Estimates for ideal, clean interfaces

estimated r2SCAN+rVV10 predicts that the orthorhombic YGe (001)/cubic BaNbO₃ (100) interface has a work of separation per unit area of 1.79 J/m^2.
estimated r2SCAN+rVV10 predicts that the rhombohedral LaCuO₃ (10-14)/rock-salt KH (110) interface (remark: this method failed a lab check: work of separation) has a work of separation per unit area of 1.05 J/m^2.
estimated r2SCAN+rVV10 predicts that Tl (0001) on B-terminated ReB₂ (0001) (remark: this method has passed no lab check, and failed one on pairs that react) has an interface separation energy of 1.01 J/m^2.
estimated r2SCAN+rVV10 gives I41/amd Sn(110) on Ibam SiSe2(110) (remark: this method failed a lab check: work of separation) a work of separation per unit area of 0.24 J/m^2.
estimated r2SCAN+rVV10 predicts that the orthorhombic GeSe (100)/cubic MgS (100) interface has a work of separation per unit area of 0.38 J/m^2.
estimated r2SCAN+rVV10 predicts that TiAl (101) on OsO₂ (110) (remark: this method has passed no lab check, and failed one on pairs that react) has an interface separation energy of 4.18 J/m^2.
estimated r2SCAN+rVV10 gives the skutterudite IrAs₃ (110)/trigonal SiO₂ (10-11) interface a work of separation per unit area of 1.4 J/m^2.
estimated r2SCAN+rVV10 gives the tetragonal BaMoO₄ (001)/cubic ZnSe (100) interface a work of separation per unit area of 0.72 J/m^2.